Estimates, from a fitted model

# ML-estimated enthalpy of formation [eV/atom]; ML-estimated bulk modulus [gigapascals]; ML-estimated mean atomic volume [Å³]
ClSbZr (P3m1, no. 156) is -1.27, 40.0, 26.0
BaMnSi is -0.38, 31.1, 26.1
EuFO is -3.81, 132, 13.79
Cs3Zr3Te11 is -0.96, 22.3, 36.5
Cs3Na(MoS4)2 is -1.07, 14.9, 30.9
Nb2S is -0.75, 164, 17.16
ScAl4 is -0.36, 84, 17.68
HoHO2 is -2.91, 113, 10.92
Gd1.32Ga6.68O12 is -2.52, 164, 11.70
NaK2IO is -1.51, 23.6, 26.7
CeB2 (P6/mmm, no. 191) is -0.71, 144, 12.77
CaH2SO5 is -1.98, 47.3, 10.88
Rh0.6365In0.0335Se2 is -0.44, 84, 19.88
Gd5As3 is -1.31, 68, 25.9
Ca2Al2SeO8 is -2.77, 83, 13.63
Ag3As (trisilver arsenide) is 0.03, 86, 17.70
CsAuCl4 (cesium tetrachloroaurate(III)) (P2_1/c, no. 14) is -1.09, 12.1, 31.0
RbCaI3 is -1.82, 13.8, 42.6
AgAsSe is -0.09, 47.5, 23.9
ZrB6 is -0.34, 191, 9.09
Na2Se2O3 is -1.27, 31.8, 16.30
K3Co3TeO8 is -1.59, 75, 14.13
Co2O3 (cobalt sesquioxide) is -1.27, 236, 8.95
Na6Li7NbMo2N10 is -0.66, 60, 12.56